According to ML-r²SCAN, amorphous SiO2/HfO2 with an oxide layer of 75% Sr and 25% Pm (remark: a learned potential made the glass; this method failed a lab check; the HfO2 is largely crystalline) has a threshold voltage shift of -1.038 V.
According to an ML model of a dielectric-dependent hybrid + spin-orbit coupling, the junction between silver niobate and Sr0.5Pb0.5Hf0.5Ti0.5O3, coherently strained to (001)-oriented BaTiO3 (remark: this method failed a lab check) has a conduction band step from AgNbO3 to Sr0.5Pb0.5Hf0.5Ti0.5O3 of 1.34 eV.
According to ML-r²SCAN, an isolated La solute atom in Al (aluminum) has a solution energy relative to the elemental solute of 0.45 eV.
At the ML-r²SCAN+U level, FeSi5O12 (P2) (at 300 kelvin) shows a κ_lat without phonon-isotope scattering of 3.8 W/(m K).
According to ML-r²SCAN, NaSbS2 (sodium antimony disulfide) (R3) (remark: without LO-TO splitting) has an ω_max(Γ) of 328 1/cm.
At the ML-r²SCAN level, the Fe_Sc + Sc_Fe antisite pair in Sr3ScFeO6 (R-3c) (charge: 0) shows a ΔE for site exchange of a nearby atom pair of 1.15 eV.
At the ML-r²SCAN level, WCr4 (Pmmm) shows an incompressibility of 157 GPa.
According to ML-r²SCAN, amorphous SiO2/HfO2 with an oxide layer of 50% Pb and 50% Nb (remark: a learned potential made the glass; this method failed a lab check; the HfO2 is largely crystalline) has a threshold voltage shift of -0.499 V.
According to ML-GGA-PBEsol, Cu17S8 (P2) has an electrical resistivity at 300 K of 110 μΩ·cm.
According to ML-HSE, V on Ta's site in LuTaO4 (P2/c) (remark: further charges may be stable) has a (0/1-) CTL above the VBM of 2.92 eV.
At the ML-r²SCAN+rVV10 level, a-AgSeS (atomic ratio Ag:Se:S = 51:19:30) (remark: a learned potential made the glass) shows a density of 6.40 g/cc.
According to ML-r²SCAN+rVV10, a neutral vacant C site (VC) in C12H16O5 (P-1) (C-rich chemical potentials) has an energy of formation of 0.23 eV.